Machine-learning estimates, not calculations

| compound | system | functional | stabilization energy of the pair in Si_Be(0) + Be_i(-1) → Si_Be–Be_i(-1) [eV] |
|---|---|---|---|
| wurtzite BeO | Si_Be-Be_i pair | ML-predicted HSE06 | 3.38 |